W3V electrode on amorphous SiO2 by ML-r2SCAN meta-GGA (remark: a learned potential made the glass; this method failed a lab check) -> effective gate work function φm,eff 4.10 eV
CoPd on amorphous ZrO2 by ML-r2SCAN meta-GGA (remark: a learned potential made the glass; this method failed a lab check) -> effective gate work function φm,eff 4.68 eV
crystalline Hf3Ti electrode on amorphous Al2O3 by ML-r2SCAN meta-GGA (remark: a learned potential made the glass; this method failed a lab check) -> effective gate work function φm,eff 3.59 eV
largely disordered Pb3Zr on amorphous Al2O3 by ML-r2SCAN meta-GGA (remark: a learned potential made the glass; this method failed a lab check) -> effective gate work function φm,eff 3.92 eV
Bi3W electrode on amorphous HfO2, interfacial oxygen 4.5 nm⁻² by ML-r2SCAN meta-GGA (remark: a learned potential made the glass; this method failed a lab check) -> effective gate work function φm,eff 4.69 eV
La3Ir on amorphous ZrO2 by ML-r2SCAN meta-GGA (remark: a learned potential made the glass; this method failed a lab check) -> effective gate work function φm,eff 3.57 eV
crystalline Hf3Ta electrode on amorphous ZrO2, interfacial oxygen 4.5 nm⁻² by ML-r2SCAN meta-GGA (remark: a learned potential made the glass; this method failed a lab check) -> effective gate work function φm,eff 3.56 eV
WZn electrode on amorphous ZrO2 by ML-r2SCAN meta-GGA (remark: a learned potential made the glass; this method failed a lab check) -> effective gate work function φm,eff 3.95 eV
crystalline MoY electrode on amorphous Al2O3 by ML-r2SCAN meta-GGA (remark: a learned potential made the glass; this method failed a lab check) -> effective gate work function φm,eff 3.34 eV
Cr3Rh electrode on amorphous HfO2 by ML-r2SCAN meta-GGA (remark: a learned potential made the glass; this method failed a lab check) -> effective gate work function φm,eff 4.08 eV
TcTa electrode on amorphous ZrO2 by ML-r2SCAN meta-GGA (remark: a learned potential made the glass; this method failed a lab check) -> effective gate work function φm,eff 4.01 eV
largely disordered Cd electrode on amorphous ZrO2 by ML-r2SCAN meta-GGA (remark: a learned potential made the glass; this method failed a lab check) -> effective gate work function φm,eff 3.88 eV
Ti3Sb electrode on amorphous HfO2 by ML-r2SCAN meta-GGA (remark: a learned potential made the glass; this method failed a lab check) -> effective gate work function φm,eff 3.54 eV
ZrPb electrode on amorphous Al2O3 by ML-r2SCAN meta-GGA (remark: a learned potential made the glass; this method failed a lab check) -> effective gate work function φm,eff 4.05 eV
Cd3Pt electrode on amorphous SiO2 by ML-r2SCAN meta-GGA (remark: a learned potential made the glass; this method failed a lab check) -> effective gate work function φm,eff 3.78 eV
NbTi on amorphous ZrO2 with 7 O/nm² between them by ML-r2SCAN meta-GGA (remark: a learned potential made the glass; this method failed a lab check) -> effective gate work function φm,eff 3.76 eV